ML estimates for materials that may not exist (not simulated directly)

Compound  Functional  Remark  Schottky barrier Φp [eV]
film of WC on ZnO (0001)  ML-r²SCAN with HSE06 band edges  this method failed a lab check  2.97
film of ErAu on AlN (10-10)  ML-r²SCAN with HSE06 band edges  this method failed a lab check; 4f levels left out  3.09
film of ReSi on H-terminated diamond (110)  ML-r²SCAN with HSE06 band edges  this method failed a lab check  0.26
film of TiIr3 on Si (100)  ML-r²SCAN with HSE06 band edges  this method failed a lab check  0.54
PdSb2 on Si(110), with segregated S  ML-r²SCAN with HSE06 band edges  this method failed a lab check  0.58
film of Ti2N on H-terminated diamond (110)  ML-r²SCAN with HSE06 band edges  this method failed a lab check  0.44
film of TiSb on Ga2AsP (001)  ML-r²SCAN with HSE06 band edges  this method failed a lab check  0.87
film of W2B on AlGaN2 (10-10)  ML-r²SCAN with HSE06 band edges  this method failed a lab check  2.70
film of Mg on H-terminated diamond (100)  ML-r²SCAN with HSE06 band edges  this method failed a lab check  0.73
film of Ca5Ag3 on GaN (000-1)  ML-r²SCAN with HSE06 band edges  this method failed a lab check  2.25
film of Tm on SiGe (110)  ML-r²SCAN with HSE06 band edges  this method failed a lab check; 4f levels left out  0.50
PdTe on ZnO(0001)  ML-r²SCAN with HSE06 band edges  this method failed a lab check  2.86
film of Ta3B4 on 6H-SiC (0001)  ML-r²SCAN with HSE06 band edges  this method failed a lab check  1.98
film of TiCu on Ga2AsP (110)  ML-r²SCAN with HSE06 band edges  this method failed a lab check  0.92
film of PtSn2 on AlGaSb2 (001)  ML-r²SCAN with HSE06 band edges  this method failed a lab check  0.31
film of Mo3Ge on ZnS (110)  ML-r²SCAN with HSE06 band edges  this method failed a lab check  2.00
YTe on ZnO(000-1)  ML-r²SCAN with HSE06 band edges  this method failed a lab check  2.45
film of Be on β-Ga2O3 (001)  ML-r²SCAN with HSE06 band edges  this method failed a lab check  4.48
film of ScRu on 3C-SiC (100)  ML-r²SCAN with HSE06 band edges  this method failed a lab check  1.75
PdSi on 6H-SiC(000-1)  ML-r²SCAN with HSE06 band edges  this method failed a lab check  1.35
film of YC2 on AlGaN2 (000-1)  ML-r²SCAN with HSE06 band edges  this method failed a lab check  2.24
film of CoGa3 on Si (100), with Y segregated at the interface  ML-r²SCAN with HSE06 band edges  this method failed a lab check  0.80
film of ZrNi2Si2 on ZnTe (001)  ML-r²SCAN with HSE06 band edges  this method failed a lab check  0.65
film of AuCu3 on 3C-SiC (110)  ML-r²SCAN with HSE06 band edges  this method failed a lab check  1.58
film of TiPt8 on AlGaN2 (10-10)  ML-r²SCAN with HSE06 band edges  this method failed a lab check  2.14
film of PtIn2 on α-Ga2O3 (0001)  ML-r²SCAN with HSE06 band edges  this method failed a lab check  3.13
film of Sc5Si3 on Si (100), with Hf segregated at the interface  ML-r²SCAN with HSE06 band edges  this method failed a lab check  0.95
NbGa3 on AlGaAs2(001)  ML-r²SCAN with HSE06 band edges  this method failed a lab check  0.89
film of TiSb2 on GaN (000-1)  ML-r²SCAN with HSE06 band edges  this method failed a lab check  2.65
YB2 on AlSb(001)  ML-r²SCAN with HSE06 band edges  this method failed a lab check  0.71
film of RhSn2 on β-Ga2O3 (-201)  ML-r²SCAN with HSE06 band edges  this method failed a lab check  3.55
ScSe on ZnS(001)  ML-r²SCAN with HSE06 band edges  this method failed a lab check  2.42